Approximate values from a learned model for known or invented materials

We ran ML-r²SCAN+rVV10 on amorphous Hf71Fe29 oxide (remark: a learned potential made the glass) and found that its density is 8.56 g/cc.

We ran ML-r²SCAN on the Al host with Be solute at T = 750 K and found that its Gibbs free energy of grain boundary segregation is -0.37 eV.

We ran ML-r²SCAN on a Ni3Sn4 contact on InAlP2(001) and found that its interface energy per unit area is 0.82 J m⁻².

When amorphous Si39Y36Al25 oxide is calculated with ML-r²SCAN with HSE06's shift (remark: a learned potential made the glass; this method failed a lab check), the estimated Tauc gap energy ET is 6.28 eV.

We ran ML-r²SCAN on the (B_W + W_B) defect complex in W3B4 (space group Immm) (charge: 0) and found that its E_f (close antisite pair) is 5.79 eV.

When the (10-10) surface of CoPd3Ge2 (space group P-62m) is calculated with ML-RPBE, the ΔE_ads(CO) at the RPBE level is -1.20 eV.

When CsIr4Ge3 (space group P4/mmm) is calculated with ML-r²SCAN, the average linear thermal expansivity at T = 300 K is 12.0 10⁻⁶/K.

We ran ML-r²SCAN+rVV10 on the (100) surface of Ca4SnAs4 (space group P-43n) and found that its ionization potential (IP) is 3.84 eV.